{"formula": "MgPd₆Si₄", "sg": "P6̄m2", "xc": "ML-r2SCAN", "bulk modulus [GPa]": 164}